These calculated values have been blurred a little, so none is exact.

Note on NbIr3 on ZnO(10-10) (remark: this method failed its lab check): electron Schottky barrier with approximate r²SCAN with HSE06 band edges is -0.42 eV.
[approximate r²SCAN+rVV10 with HSE06 band edges] The valence band discontinuity ΔEv (positive if higher in AgI) for cubic AgI (100) on top of orthorhombic Ca₂Si (100) is -1.2 eV.
Entry for Pd migration by the interstitial mechanism in Al2O3 (C2/m, θ-phase, charge 0): approximate DFT (r2SCAN) migration barrier height along [0 1 0] = 0.26 eV.
When Cl on C's site next to interstitial N in 4H-SiC (P63mc) (remark: N_i can rearrange into a lower defect) is treated with approximate hybrid DFT (HSE06), the E_bind (positive means attraction) for EF at midgap is about 1.02 eV.
For reference, the approximate hybrid DFT (HSE06) (+1/0) thermodynamic transition level above the valence band edge for a defect pair of a missing scandium atom and an aluminum-on-scandium substitution in C-type Sc₂O₃ (remark: the host may rearrange around Al_Sc–v_Sc(+1)) is about 1.06 eV.
Note that the approximate PBE0 (+1/0) thermodynamic transition level above the valence band edge for F on O's site next to Sn on Si's site in α-quartz SiO2 (P3221) is 3.6 eV.
The conduction band discontinuity ΔEc (positive if higher in WTeSe) for the WTeSe/PdS₂ vdW heterojunction, according to approximate r²SCAN+rVV10 with HSE06 band edges, is about 0.9 eV.
